Note: every value here is a machine-learned estimate of the named method's result; none was calculated or measured. Some random noise has been added.

Note that the ML-predicted HSE06 binding energy (drop in energy from two distant neutral defects to one neutral pair) for the first-neighbour pair formed by the Nb interstitial and Pt at a site normally held by Ge in germanium is about 1.8 eV.
With ML-predicted r2SCAN, the work of adhesion (energy per area to part the interface into relaxed surfaces, leaving the impurity where the energy is lower) for the Cr(110)/SrF2(111) (fluorite structure) boundary decorated with an amount of S equivalent to 3/4 ML (remark: not checked against measurements) is 0.1 J/m².
Note on one Sb atom in place of a host Si atom located at the Si(111)/Ta2Co boundary (remark: an idealized interface): bulk-to-interface segregation energy with ML-predicted r2SCAN is -1.2 eV.
The ML-predicted r2SCAN value of the dopant segregation energy for the TaB2/Si(001) interface with S at an interstitial site (remark: an idealized interface) is about -2.90 eV.
[ML-predicted HSE06] The defect-pair binding energy for Zn occupying one Si site with a substitutional Br atom as its nearest neighbour in Si (Fd-3m) (remark: all defects neutral) is 2.83 eV.
The binding energy (separated minus paired, all defects neutral) for a single Mo interstitial in the first coordination shell of the Cl_i defect in zinc-blende InP, according to ML-predicted HSE06, is 1.3 eV.
Property: pair binding energy (energy of the isolated neutral defects minus that of the neutral pair); system: the Mg_Ge substitutional defect as a nearest neighbour of one Te atom in place of a host Ge atom in germanium; ML-predicted HSE06 value: 2.5 eV.
